# ML estimates for possibly hypothetical materials

ML-DFT-r2SCAN predicts that CsK2Rb3Ga6O12 (Pbca) has a maximum phonon frequency of 790 cm⁻¹.
ML-DFT-r2SCAN gives Ca2RuSc6 (P-3) a N(EF) of 0.90 per eV per atom.
ML-r2SCAN and HSE06 gives AgVF6 (P-1) a n of 1.73.
ML-r2SCAN+rVV10 with HSE06 band edges gives P4/nmm LaSF(001) on Pm-3m Ca3SnO(110) a conduction band step from Ca3SnO to LaSF of -1.13 eV.
ML-DFT-HSE06 gives GaAg(SO4)2 (R-3) an estimated lowest direct bandgap including spin-orbit interaction of 5.60 eV.
ML-DFT-r2SCAN predicts that MnFeRh2 (P2_1) has a μ0M of 0.745 T.
ML-r2SCAN shifted to the HSE06 gap gives WO2(TeO3) (Cc) a long-wavelength limit of the optical refractive index n∞ of 2.21.
ML-DFT-r2SCAN predicts that Cu6AmO8Br (P-3m1) has a crystal density of 6.78 g/cm^3.
ML-DFT-r2SCAN gives a neutral vacant Ge site in Au2InGe (Pm) a change in total supercell magnetisation on introducing a vacancy of 0.001 μ_B.
ML-r2SCAN+rVV10 shifted to the HSE06 gap predicts that Bi2OS2 (R-3m) has an index of refraction n for 589 nm light of 3.81.
ML-DFT-r2SCAN predicts that Sr2MgAu4Ge3 (P-4m2) has an imaginary part of the dielectric constant due to interband transitions at 0.75 eV of 33.4.
ML-DFT-r2SCAN gives Sc6AgTe2 (P-62m) a volume-specific absorption cross-section σ_abs/V of a small sphere in H₂O (700–1350 nm) of 6.13 μm²/μm³.
ML-r2SCAN+rVV10 gives Na2Zn5As4 (P4/nmm) an energy of the next conduction band above the lowest one of 0.32 eV.
ML-r2SCAN+rVV10 predicts that HfTeS (P3m1) (at 300 K) has a percentage contribution of tunneling to thermal conductivity of 0.1.
ML-r2SCAN+rVV10 gives Cs2NaBP2 (C2/m) an electron effective mass me* along the c direction of 0.98 m0.
ML-r2SCAN+rVV10 gives Bi2SeS2 (R3m) a Debye temperature of 190 K.